Machine-learning estimates, not calculations

formula	functional	remark	work of separation [J/m²]
cubic PaAs(100) with a hexagonal Ti(0001) overlayer	estimated r2SCAN+rVV10	-	3.1
orthorhombic Sr2In2O5(100) with a cubic K(100) overlayer	estimated r2SCAN+rVV10	this method failed a lab check: work of separation	2.12
tetragonal LaOF(100) with an orthorhombic Zn2SnO4(001) [spinel (100)] overlayer	estimated r2SCAN+rVV10	-	1.74